Formula  Functional  Remark  Schottky barrier height for electrons [eV]
NiAl(110) contact to single-layer Bi2Te3  ML-r2SCAN+rVV10 with HSE06 band edges  this method failed a lab check  -0.73
monolayer SnS on RhTe2  ML-r2SCAN+rVV10 with HSE06 band edges  this method failed a lab check  1.53
NiTe2 contact to single-layer HfSe2  ML-r2SCAN+rVV10 with HSE06 band edges  this method failed a lab check  0.25
Al(100) contact to single-layer TiS3  ML-r2SCAN+rVV10 with HSE06 band edges  this method failed a lab check  0.10
Pb(110) contact to single-layer ZrSe3  ML-r2SCAN+rVV10 with HSE06 band edges  this method failed a lab check  0.38
monolayer WSSe (Se side down) on Os(10-10)  ML-r2SCAN+rVV10 with HSE06 band edges  this method failed a lab check  1.01
NbS2 contact to single-layer ZrSe2  ML-r2SCAN+rVV10 with HSE06 band edges  this method failed a lab check  1.05
W(100) contact to single-layer BiOI  ML-r2SCAN+rVV10 with HSE06 band edges  this method failed a lab check  -0.70
monolayer InSe on Sb(0001)  ML-r2SCAN+rVV10 with HSE06 band edges  this method failed a lab check  0.39
monolayer arsenene on Pt(100)  ML-r2SCAN+rVV10 with HSE06 band edges  this method failed a lab check  0.92
Cd(10-10) contact to single-layer ZrSe2  ML-r2SCAN+rVV10 with HSE06 band edges  this method failed a lab check  0.23
Pb(111) contact to single-layer PbI2  ML-r2SCAN+rVV10 with HSE06 band edges  this method failed a lab check  -0.30
monolayer TiS3 on Pd(111)  ML-r2SCAN+rVV10 with HSE06 band edges  this method failed a lab check  0.33
V(110) contact to single-layer PdS2  ML-r2SCAN+rVV10 with HSE06 band edges  this method failed a lab check  1.26
Pd(100) contact to single-layer Sb2Te3  ML-r2SCAN+rVV10 with HSE06 band edges  this method failed a lab check  0.03
HfTe2 contact to single-layer WSSe (S side down)  ML-r2SCAN+rVV10 with HSE06 band edges  this method failed a lab check  0.84